Output of a DFT surrogate.

ML-r2SCAN+U gives a (10-14)-oriented surface of Li2Ni23O24 in R-3m, no. 166 an ionization potential (IP) of 4.8 eV.
ML-r2SCAN predicts that a (10-14)-oriented surface of Nb2InN in P63/mmc, no. 194 has an electron work function of 3.8 eV.
ML-r2SCAN gives Cd7Hf(LaO3)6 in R-3 a bulk modulus B_0 of 121 GPa.
ML-r2SCAN gives Hf6Si2B in P-62m an electrical resistivity at 300 K of 33 uOhm cm.
ML-r2SCAN+rVV10 gives a (011)-oriented surface of CsAcHgTe3 in Cmcm, no. 63 a surface energy of 0.4 J/m^2.
ML-r2SCAN+rVV10 gives a-ZrON (33.9 at.% Zr, 62.8 at.% O and 3.3 at.% N) (remark: a learned potential made the glass) a mass density of 5.5 g cm⁻³.
ML-r2SCAN+rVV10 predicts that a dilute Mo solute in Sb in R-3m has a ΔH_sol (elemental solute reference) of 2.3 eV.
ML-r2SCAN+rVV10 gives Nb3TeICl6 in R3m, no. 160 an electron effective mass of 4 m_0.
ML-HSE06+SOC gives the In0.5Al0.5As0.8125Sb0.1875/AlSb0.3125P0.6875 heterojunction, coherently strained to (110)-oriented AlP0.6875Sb0.3125 (remark: this method failed a lab check) an electron barrier from In0.5Al0.5As0.8125Sb0.1875 into AlP0.6875Sb0.3125 of 0.0 eV.
ML-PBEsol+SOC gives Sc5Sb2AsP in P-3m1, no. 164 an electrical resistivity at 300 K of 49 uOhm cm.
ML-r2SCAN predicts that RhPt2Zn in Cmmm, no. 65 has a bulk modulus B_0 of 239 GPa.
ML-r2SCAN gives a neutral C vacancy (V_C) in Ba3Hf12TlCN13 in C2/m, no. 12 (C-rich chemical potentials) an E_f of 2.3 eV.